Learned estimates of DFT results for real and hypothetical materials (not calculations).

## 78.4TiO₂·7.4Nb₂O₅·6.2Ta₂O₅·8ZnO glass
ML-DFT-r2SCAN results
remark: a learned potential made the glass
DC dielectric constant: 28.4

## 75ZnO·20.8WO₃·4.2Ga₂O₃ glass
ML-DFT-r2SCAN results
remark: a learned potential made the glass
DC dielectric constant: 13.3

## Al₀.₆₂La₀.₃₈O₀.₈₇₉N₀.₄₁₄ glass
ML-DFT-r2SCAN results
remark: a learned potential made the glass
DC dielectric constant: 16.8

## (In₂O₃)₀.₆₂₈(SiO₂)₀.₂₆₄(TiO₂)₀.₀₈₃(Al₂O₃)₀.₀₂₅ glass
ML-DFT-r2SCAN results
remark: a learned potential made the glass
DC dielectric constant: 14.4

## Al₇₈Cu₁₇H₅ glass (2.191 g/cm3)
ML-DFT-r2SCAN results
remark: a learned potential made the glass
DC dielectric constant: 15.1

## 48.4SiO₂·24.2La₂O₃·17.4ZrO₂·9.9CaO glass
ML-DFT-r2SCAN results
remark: a learned potential made the glass
DC dielectric constant: 15.1

## Si₀.₆₂Ba₀.₃₈O₁.₁₃₈N₀.₃₂₁ glass
ML-DFT-r2SCAN results
remark: a learned potential made the glass
DC dielectric constant: 10.3

## amorphous Si41Ir35La24 oxide
ML-DFT-r2SCAN results
remark: a learned potential made the glass
DC dielectric constant: 11.8

## Si₀.₄₃Hf₀.₃₉Al₀.₁₈O₀.₉₉₅N₀.₆₁ glass
ML-DFT-r2SCAN results
remark: a learned potential made the glass
DC dielectric constant: 12.3

## 78.7SnO₂·12ZnO·5.5Ga₂O₃·3.8In₂O₃ glass
ML-DFT-r2SCAN results
remark: a learned potential made the glass
DC dielectric constant: 14.5

## amorphous W75Pd25 oxide
ML-DFT-r2SCAN results
remark: a learned potential made the glass
DC dielectric constant: 12.8

## amorphous Al52Nb29Hf16Sc3 oxide
ML-DFT-r2SCAN results
remark: a learned potential made the glass
DC dielectric constant: 14.6

## Si₃₀B₅₅N₁₅ glass (at.%, 2.903 g/cm3)
ML-DFT-r2SCAN results
remark: a learned potential made the glass
DC dielectric constant: 19.2

## Si₀.₄₉Mg₀.₄₄B₀.₀₇O₀.₈₄₄N₀.₄₅₄ glass
ML-DFT-r2SCAN results
remark: a learned potential made the glass
DC dielectric constant: 8.2

## 43.1Ta₂O₅·24.6HfO₂·10.8Bi₂O₃·21.5TiO₂ glass
ML-DFT-r2SCAN results
remark: a learned potential made the glass
DC dielectric constant: 21.1

## 42.6SiO₂·18.3In₂O₃·24.9ZrO₂·14.2ZnO glass
ML-DFT-r2SCAN results
remark: a learned potential made the glass
DC dielectric constant: 11.8

## (Al₂O₃)₀.₇₃₉(TiO₂)₀.₂₆₁ glass
ML-DFT-r2SCAN results
remark: a learned potential made the glass
DC dielectric constant: 10.7

## 57.7HfO₂·17.9Al₂O₃·10.3Ta₂O₅·14.1ZrO₂ glass
ML-DFT-r2SCAN results
remark: a learned potential made the glass
DC dielectric constant: 16.9

## 33.3Ta₂O₅·61.3SiO₂·5.3TeO₂ glass
ML-DFT-r2SCAN results
remark: a learned potential made the glass
DC dielectric constant: 9.5

## B₆₇C₇H₂₆ glass (at.%, 1.297 g/cm3)
ML-DFT-r2SCAN results
remark: a learned potential made the glass
DC dielectric constant: 6.53

## Ba₃₅Te₂₀Se₄₅ glass
ML-DFT-r2SCAN results
remark: a learned potential made the glass
DC dielectric constant: 18.1

## amorphous Ge32In6Se41Te21
ML-DFT-r2SCAN results
remark: a learned potential made the glass
DC dielectric constant: 16.3

## amorphous Zn30Al29Sb27Sn14 oxide
ML-DFT-r2SCAN results
remark: a learned potential made the glass
DC dielectric constant: 12.7

## Sr₀.₉₅Al₀.₀₅O₀.₄₄N₀.₃₉ glass
ML-DFT-r2SCAN results
remark: a learned potential made the glass
DC dielectric constant: 15.9